Task: estimate the ML-r2SCAN meta-GGA result for SrIrPdMg2 (space group P4/nmm).
Answer: ρ_calc 6.8 g/cm³

Task: estimate the ML-r2SCAN+rVV10 shifted to the HSE06 gap result for Cu2Fe3USe6 (space group Fmmm).
Answer: ideal solar cell efficiency for a 0.5 μm thick absorber with direct absorption only 26 %

Task: estimate the ML-r2SCAN meta-GGA result for K2Rb3Ti8Nb2GeO23 (space group Amm2).
Answer: magnetic moment per atom 0.00 μB/atom

Task: estimate the ML-r2SCAN meta-GGA result for the (11-1) surface of NaF2 (space group C2/c).
Answer: estimated E_g,surf 2.4 eV

Q: What does ML-r2SCAN meta-GGA give for MgY2CrNi2Al2 (space group P1)?
A: The spin polarization at E_F is 6 %.

Q: What does ML-r2SCAN+rVV10 give for the thorium disulfide (100) (Pnma)/zinc oxide (100) (Fm-3m) interface, lattice match 2?
A: The interface dipole is 0.7 eV.

Task: estimate the ML-r2SCAN meta-GGA result for La4MgNi2 (space group R-3m).
Answer: crystal binding energy relative to isolated atoms 3.9 eV/atom

Q: What does ML-r2SCAN meta-GGA give for Sr5Si2P6 (space group Pbam)?
A: The C44 is 32 GPa.

Task: estimate the ML-r2SCAN+rVV10 result for C10H7Cu3I2N2O (space group C2/m).
Answer: pressure coefficient of the band gap dE_g/dP 0 meV/GPa

Task: estimate the ML-r2SCAN meta-GGA result for Li3CaTbMo4O16 (space group P-1) (remark: 4f moments left out).
Answer: magnetic moment per atom 0.00 μB/atom

Q: What does ML-r2SCAN shifted to the HSE06 gap give for La2RbRhO6 (space group R-3)?
A: The birefringence Δn at long wavelengths is 0.3.

Q: What does ML-r2SCAN meta-GGA give for Sc5Si2Sb2 (space group P1)?
A: The rms band velocity at the Fermi level is 1.8 ×10⁵ m/s.

Task: estimate the ML-r2SCAN meta-GGA result for PuTh3As8O26 (space group C2/m).
Answer: gap to the next-higher conduction band in the same spin channel 0.0 eV

Q: What does ML-r2SCAN meta-GGA give for Na3Nb3P3N11 (space group P-1)?
A: The θ_D (from mean phonon frequency) is 887 K.

Task: estimate the ML-HSE06 hybrid DFT result for a (11-20)-oriented surface of ZnGe2SnO6 (space group R3) (from the bulk band edges).
Answer: EA 3.4 eV

Task: estimate the ML-r2SCAN+rVV10 result for P63/mmc PtSn(10-10) on Fm-3m Ir(100).
Answer: CPD -1.2 eV

Task: estimate the ML-r2SCAN meta-GGA result for Ag5Al4Mg (space group P4/mmm).
Answer: opaque-surface solar absorptance α_sol 23 %

Q: What does ML-r2SCAN meta-GGA give for YHg3Pt (space group P2_1/m)?
A: The speed of sound (longitudinal) is 2.8 km/s.

Task: estimate the ML-r2SCAN with HSE06 band edges result for InAlAs2(001) covered by CuAl (remark: this method failed a lab check).
Answer: Schottky barrier Φ_p 0.9 eV

Task: estimate the ML-r2SCAN meta-GGA result for Ba7Pt(YO3)6 (space group R-3).
Answer: ionic part of the relative permittivity 16

Task: estimate the ML-r2SCAN meta-GGA result for Nb2BiSe (space group P6_3/mmc).
Answer: ρ_calc 9 g/cm³

Task: estimate the ML-r2SCAN meta-GGA result for LaIn3Lu2N6 (space group C2/m).
Answer: speed of sound (transverse waves) 3.0 km/s

Q: What does ML-r2SCAN with HSE06's shift give for glassy Y42.2Al2.2O33.3N22.2 (remark: a learned potential made the glass; this method failed a lab check)?
A: The refractive index at 633 nm is 2.28.

Task: estimate the ML-DD-r2SCANH with spin-orbit coupling result for Na6Mn3Cd2SbO12 (space group C2/m).
Answer: excess of the smallest direct bandgap over the fundamental bandgap at the DD-r2SCANH level 0.09 eV

Task: estimate the ML-r2SCAN+U result for LiNi2GaO4 (space group Cmmm) (at 300 K).
Answer: wavenumber below which vibrational modes carry 50% of the heat current 76 cm-1

Task: estimate the ML-r2SCAN+rVV10 and r2SCAN result for Ag2HgSiS4 (space group Pmn2_1).
Answer: strongest IR peak position 487 cm-1

Q: What does ML-r2SCAN meta-GGA give for NpPdP3O11 (space group R-3c)?
A: The amorphous limit of the lattice thermal conductivity is 0.9 W m⁻¹ K⁻¹.

Task: estimate the ML-r2SCAN meta-GGA result for Mg4TiZn2Ni2Ge (space group P63/mmc).
Answer: C12 64 GPa

Q: What does ML-r2SCAN meta-GGA give for La2ZnZrO6 (space group P2_1/c) (at 300 K)?
A: The κ_lat (grain size 100 nm) is 2.2 W m⁻¹ K⁻¹.

Q: What does ML-r2SCAN+rVV10 shifted to the HSE06 gap give for C19F16O (space group Cc)?
A: The ideal solar cell efficiency for a 0.5 μm thick absorber with direct absorption only is 2 %.

Task: estimate the ML-r2SCAN shifted to the HSE06 gap result for Sr3IrO6 (space group P2_1/c).
Answer: refractive index at 589 nm 2.7

Q: What does ML-r2SCAN+rVV10 give for P63/mmc LiO(11-20) on Fm-3m CaS(100)?
A: The interface dipole is -0.5 eV.